Machine-learning estimates, not calculations

According to ML-predicted HSE06, the F_O-V_Cu associate in cuprite dicopper oxide (remark: shallow levels aren't counted) has a transition level ε(0/-1) measured from the VBM of 1.67 eV.

At the surrogate HSE06 level, As on Al's site next to Fe on Al's site in α-Al2O3 in R-3c (remark: shallow levels aren't counted) shows a transition level ε(+1/0) measured from the VBM of 4.19 eV.